A machine-learned model estimated all of the following values to approximate the stated functional; they are not calculations or measurements. Some random noise has been added.

If surrogate DFT-HSE06 is used for H on O's site next to interstitial Mn in hexagonal La2O3 (P-3m1), the resulting binding energy (positive if they attract) (between neutral defects) is 3.14 eV.
Turning to Ge-site Li adjacent to interstitial Co in rutile GeO2, the surrogate DFT-HSE06 association energy (neutral defects, positive if bound) amounts to 6.4 eV.
Using surrogate DFT-HSE06, we find that the binding energy E_b (neutral pair from neutral constituents, positive if bound) for the V_S–Zn_i pair in 2H-WS2 (P6_3/mmc) is about 2.4 eV.
The surrogate DFT-HSE06 result for the E_b (positive = bound) for neutral pair from neutral constituents of the Pt_i–Cr_i center in cassiterite (tin dioxide) is 1.1 eV.
Method: surrogate DFT-HSE06; property: E_b (isolated defects minus complex) for neutral pair from neutral constituents; structure: O substituting for As paired with interstitial Ag in CuAu-type In0.5Ga0.5As (an ordered alloy); value: 0.4 eV.
